These calculated values have been blurred a little, so none is exact

With approximate HSE06, we obtain for a Mg atom occupying a Si site paired with P on the Si site in α-quartz SiO2 (P3221) (remark: the host may rearrange around Mg_Si–P_Si(+1); the host may rearrange around Mg_Si(0)) an energy lowering upon pairing, Mg_Si(0) + P_Si(+1) → Mg_Si–P_Si(+1) of 1.31 eV.
Calculations on a complex of Mg at a Si site and substitutional P on the C sublattice in 4H-SiC (P63mc) with approximate HSE06 yield an association energy for Mg_Si(-1) + P_C(+1) → Mg_Si–P_C(0) of 1.02 eV.